Surrogate-model predictions

According to ML-r²SCAN+rVV10, the cadmium (0001)/iridium oxide (101) interface (remark: this method has passed no lab check, and failed one on pairs that react) has a work of separation of 1.7 J/m².

At the ML-r²SCAN+rVV10 level, Fm-3m Al(110) on Fm-3m Ag(100) shows a work of separation of 1.78 J/m².